Estimates from a network trained on simulations (not simulated directly):

Compound	Symmetry	Functional	Result
CsHgPuSe3	Cmcm	ML-r2SCAN+rVV10	effective mass (holes) 1.39 mₑ
Ag2B2SSe3	C2	ML-r2SCAN	effective mass (holes) 0.80 mₑ
orthorhombic perovskite sodium trifluorozincate	-	ML-r2SCAN+rVV10, averaged at 300 K	direction-averaged hole mass 2.31 mₑ
C13H17N3O (amidopyrine)	Cc	ML-r2SCAN+rVV10	effective mass (holes) 11.6 mₑ
AgBaLaO3	Cmcm	ML-r2SCAN+rVV10	effective mass (holes) 2.54 mₑ
Br6NpPb	C2/m	ML-r2SCAN+rVV10	effective mass (holes) 1.48 mₑ
CoMg14NiO16	P4/mmm	ML-r2SCAN+U	effective mass (holes) 8.1 mₑ
CaCl6Li2Mg	R3	ML-r2SCAN+rVV10	effective mass (holes) 4.0 mₑ
ScSe3Y	Cmcm	ML-r2SCAN+rVV10	effective mass (holes) 0.48 mₑ
LaPS4	P2_1/m	ML-r2SCAN+rVV10	effective mass (holes) 1.52 mₑ
Ba2CoF12MgV2	I4/mmm	ML-r2SCAN+U	effective mass (holes) 28.2 mₑ
CaSeO4 (calcium selenate)	Cmmm	ML-r2SCAN+U	effective mass (holes) 2.15 mₑ
LaNb3O9	I-4	ML-r2SCAN	effective mass (holes) 3.5 mₑ
CdAlSbTe	Cc	ML-r2SCAN+rVV10	effective mass (holes) 0.43 mₑ
Ga3Ir3Se13Y2	R3m	ML-r2SCAN	effective mass (holes) 1.95 mₑ
LiS2Sb	R-3	ML-r2SCAN	effective mass (holes) 0.99 mₑ
BaCuScTe3	Cmcm	ML-r2SCAN+rVV10	effective mass (holes) 0.39 mₑ
Cs3Na3S8Ta2	C2	ML-r2SCAN+rVV10	effective mass (holes) 3.7 mₑ
GaMgNO	Pca2_1	ML-HSE06 with spin-orbit coupling where it matters, averaged at 300 K, over all directions	HSE06 mean hole effective mass mh* 1.59 mₑ
B2CaO34Si2Sr23	Pnma	ML-r2SCAN	effective mass (holes) 8.3 mₑ
AgB4F16Li2Na	P2_1/c	ML-r2SCAN	effective mass (holes) 48 mₑ
C13H9ClFAsO	Cc	ML-r2SCAN+rVV10	effective mass (holes) 10.3 mₑ
C7H10CuN2O6	P-1	ML-r2SCAN+rVV10	effective mass (holes) 16.2 mₑ
AsK3Li6P2S12	C2/c	ML-r2SCAN	effective mass (holes) 3.9 mₑ
AlBr3 (aluminium tribromide)	P2_1/c	ML-r2SCAN+rVV10	effective mass (holes) 4.8 mₑ
Al2S12Se4Zn	Pc	ML-r2SCAN+U	effective mass (holes) 2.66 mₑ
Al4CN2O	I-42m	ML-r2SCAN, averaged at 300 K, over all directions	direction-averaged hole mass 1.15 mₑ
LiScO2 (lithium scandium oxide)	P-3m1	ML-r2SCAN+rVV10	effective mass (holes) 1.70 mₑ
C13H12ClBrO	P-1	ML-r2SCAN+rVV10	effective mass (holes) 8.0 mₑ
LiMgO6ScTe	P1	ML-r2SCAN	effective mass (holes) 6.2 mₑ
AlBeNO3Si	Pca2_1	ML-r2SCAN	effective mass (holes) 3.2 mₑ
Ge13H12O5	P2_1	ML-r2SCAN+rVV10	effective mass (holes) 1.34 mₑ